Values estimated by a neural network for known or invented materials (not first-principles results).

TiIr/AlGaSb2(001) metal-semiconductor junction by ML-r²SCAN => energy per unit interface area 0.69 J m⁻²
CaLaCo2Ni6B2 (space group Cmmm) by ML-r²SCAN => bulk elastic modulus 148 GPa
Au, dilute Ni impurity by ML-r²SCAN => dissolution energy from the elemental solute 0.54 eV
Ba6NbO25Ta6Y (space group P-1) by ML-r2SCANh => high-frequency relative permittivity 4.25
S2Sc (11-1) surface (space group P2/c), from the bulk band edges by ML-r²SCAN => E_vac − E_VBM 5.89 eV
Mo2N/CdSe(10-10) metal-semiconductor junction by ML-r²SCAN => energy per unit interface area 1.07 J m⁻²
BaPd2Se3 (space group P4_12_12) by ML-r2SCAN+rVV10 => shear elastic modulus 12.8 GPa
La3Pd4Si4 (space group Immm) by ML-r²SCAN => free-carrier plasma frequency 3.49 eV
F2MoO2 (space group Fmm2) by ML-r2SCAN+rVV10 => bulk elastic modulus 32.1 GPa
GeP4SiZn2 (space group I-4), Ga dopant on a Si site (Ga_Si) by ML-HSE (remark: further charges may be stable) => ε(+1/0) − Ev 0.01 eV
HgMnAl4S8 (space group P-4) by ML-r2SCAN+rVV10 => heat of formation -1.09 eV per atom
CaMg2Sn (space group P3) by ML-r²SCAN => estimated band gap 0.00 eV